Wherever a method is named below, the value is a machine-learned estimate of what it would give, not a calculation or measurement. Some random noise has been added.

The short answer is that the ML-estimated HSE06 defect binding energy (pair and separate parts all uncharged, positive means bound) for the nearest-neighbour configuration of a single In atom replacing Ge and Mn occupying one Ge site in SiGe (F-43m) is 0.43 eV.
Note that the ML-estimated r2SCAN segregation energy (dopant energy at the best interface site minus that inside the semiconductor) for a single S atom replacing Ge placed at the amorphous Lu0.8Nb0.2O1.7-on-Ge(001) interface (remark: an idealized interface; a learned potential made the glass) is -0.8 eV.
ML-estimated HSE06 predicts the complex binding energy (sum of the two neutral formation energies minus that of the neutral pair) for the first-neighbour pair formed by a single Mo interstitial and the Na-on-Ge substitution in germanium to be about 2.6 eV.
System: the Cl_O substitutional defect directly beside the Si vacancy in orthorhombic Si2N2O (remark: all defects neutral); functional: ML-estimated HSE06; pair binding energy: 7.2 eV.
In this work, the neutral-state binding energy for interstitial Fe as a nearest neighbour of the W interstitial in zinc-blende InP at the ML-estimated HSE06 level is 2.5 eV.
For Zn substituting for Si immediately neighbouring vanadium substituting for Si in Si, the binding energy (drop in energy from two distant neutral defects to one neutral pair) at the ML-estimated HSE06 level of theory is about 1.66 eV.
For silicon with the Al_Si substitutional defect sitting right next to the Ti_Si substitutional defect (remark: all defects neutral), the ML-estimated HSE06 pair binding energy is 0.3 eV.
The table lists the ML-estimated r2SCAN segregation energy (dopant energy at the best interface site minus that inside the semiconductor) for the In_Si substitutional defect at an interface site in the Gd/Si(001) stack (remark: an idealized interface) as about -1.4 eV.
Result for TiPt8 on Si(110) with the Pt_i defect at the interface (remark: an idealized interface), ML-estimated r2SCAN level, segregation energy (dopant energy at the best interface site minus that inside the semiconductor): -2.5 eV.
The pairwise binding energy for a complex of a single Co atom replacing Ge and a single H atom replacing Ge at nearest-neighbour separation in SiGe, ordered as zinc blende (the real alloy is random) (remark: all defects neutral), according to ML-estimated HSE06, is 0.6 eV.
Checked the ML-estimated r2SCAN best-site segregation energy (interface minus semiconductor interior) for an interstitial Cu atom at the plane of contact between HfB2 (AlB2 type) and Si(001) (remark: an idealized interface) and got -1.25 eV.
Our ML-estimated r2SCAN estimate of the minimum segregation energy (interface minus semiconductor interior, at the most favourable site) for a single Zn atom replacing Ge at the La2Ni3/Ge(110) interface (remark: an idealized interface) is -0.72 eV.
